# Surrogate-model predictions for materials that may not exist

compound & space group & functional & shear modulus [GPa] \\
\hline
NaNpSbO6 & P312 & ML-r2SCAN & 29.7 \\
La6Co2IrPt2Rh & Cm & ML-r2SCAN & 21.2 \\
Cs$_{20}$FeSn$_4$H$_6$Au$_{14}$ & No. 2 & ML-r2SCAN & 5.7 \\
Ag$_2$AsScS$_4$ & No. 1 & ML-r²SCAN+rVV10 & 17.3 \\
LiMnSnS$_4$ & No. 74 & ML-r²SCAN+rVV10 & 23.8 \\
K$_8$Cu$_4$SnPb$_{18}$ & No. 9 & ML-r2SCAN & 9.9 \\
Ru$_6$ZnGa$_5$ & No. 164 & ML-r2SCAN & 102 \\
TiPtCuIn & No. 216 & ML-r2SCAN & 33.9 \\
K$_2$U$_3$WO$_{12}$ & No. 2 & ML-r²SCAN+U & 40.3 \\
Sr$_2$Mg$_{12}$Pt$_7$ & No. 174 & ML-r2SCAN & 27.4 \\
Nb4CoGa & Cmmm & ML-r2SCAN & 72 \\
ScZn$_{13}$In$_{13}$Ag$_{13}$Se$_{40}$ & No. 1 & ML-r²SCAN+rVV10 & 15.9 \\
Co2Se3 & R-3c & ML-r2SCAN & 66 \\
TaAl16Ga9Fe6Rh2 & Pbam & ML-r2SCAN & 89 \\
Th$_2$Sb$_3$Se & No. 99 & ML-r2SCAN & 40.9 \\
PtW4Au & P4/mmm & ML-r2SCAN & 103 \\
NdCd$_3$ & No. 225 & ML-PBEsol & 24.9 \\
AgCuPtS2 & I4/mmm & ML-r²SCAN+rVV10 & 20.1 \\
InGa$_2$N$_3$ & No. 186 & ML-r2SCAN & 87 \\
MgNi$_4$S$_5$ & No. 82 & ML-r²SCAN+rVV10 & 23.2 \\
Na$_2$CaMgBi$_2$ & No. 26 & ML-r²SCAN+rVV10 & 18.7 \\
LaCu$_3$Pb$_3$O$_{11}$ & No. 58 & ML-r2SCAN & 53 \\
In$_4$AgTe$_2$PdRh$_3$ & No. 164 & ML-r²SCAN+rVV10 & 27.7 \\
La$_3$Pt$_4$Si$_2$ & No. 12 & ML-r2SCAN & 26.7 \\